A fitted model's guesses (not calculations):

Calculations on a neutral In vacancy in Tm2CaIn [P4/mmm] (In-rich) with ML-DFT (r2SCAN) yield a ΔEf of 2.7 eV.
With ML-DFT (r2SCAN), we obtain for the point defect V_O (q = 0) in cubic Ge1 Mg6 O8 [Fm-3m] (O-rich limit) a ΔEf of 6.0 eV.
With ML-r²SCAN+U, we obtain for the point defect V_O (q = 0) in monoclinic In1 La3 O12 Ti3 [Pm] (O-rich limit) a ΔEf of 4.6 eV.
With ML-r²SCAN+rVV10, we obtain for a neutral Co vacancy in Na6CoS4 [P63mc] (Co-rich) a ΔEf of 1.9 eV.
With ML-DFT (r2SCAN), we obtain for the point defect V_Pd (q = 0) in cubic Mn1 Pd2 Si1 [Fm-3m] (Pd-rich limit) a ΔEf of 0.8 eV.
With ML-DFT (r2SCAN), we obtain for the point defect V_Mg (q = 0) in rhombohedral Mg3 N3 Sc1 [R-3m] (Mg-rich limit) a ΔEf of 3.9 eV.
With ML-r²SCAN+rVV10, we obtain for the point defect V_Se (q = 0) in orthorhombic Bi1 Gd1 Se3 [Pnma] (Se-rich limit) a ΔEf of 2.2 eV.
With ML-r²SCAN+rVV10, we obtain for the point defect V_S (q = 0) in orthorhombic Cu2 Pb6 S8 Sr1 [C222] (S-rich limit) a ΔEf of 2.4 eV.
Calculations on the point defect V_Sn (q = 0) in triclinic ordered Cu3Sn6.5Ge1.5Te6S6 [P1] (Sn-rich limit) with ML-r²SCAN+rVV10 yield a ΔEf of 0.7 eV.
Calculations on the point defect V_Mg (q = 0) in monoclinic Al1 Mg4 [C2/m] (Mg-rich limit) with ML-DFT (r2SCAN) yield a ΔEf of 0.5 eV.
With ML-DFT (r2SCAN), we obtain for the point defect V_As (q = 0) in triclinic As4 Au2 Ba3 H6 Pt1 [P1] (As-rich limit) a ΔEf of 0.7 eV.
With ML-r²SCAN+rVV10, we obtain for the point defect V_Cl (q = 0) in monoclinic Bi8 Ca15 Cl8 Hg1 [Pc] (Cl-rich limit) a ΔEf of 4.6 eV.
With ML-DFT (r2SCAN), we obtain for the point defect V_Ge (q = 0) in orthorhombic Ga2 Ge2 O8 Zn1 [Cmce] (Ge-rich limit) a ΔEf of 9.8 eV.
Calculations on the point defect V_Sb (q = 0) in orthorhombic Sb1 Sc5 Te4 [Immm] (Sb-rich limit) with ML-DFT (r2SCAN) yield a ΔEf of 3.2 eV.
With ML-r²SCAN+rVV10, we obtain for the point defect V_In (q = 0) in trigonal In3 P1 S3 [P3m1] (In-rich limit) a ΔEf of 3.3 eV.
With ML-r²SCAN+rVV10, we obtain for the point defect V_Nb (q = 0) in cubic As1 In1 Nb6 [Pm-3] (Nb-rich limit) a ΔEf of 2.1 eV.